rhombohedral LiBr3 (space group R-3m) by ML-r2SCAN+rVV10 → me* 0.53 m_0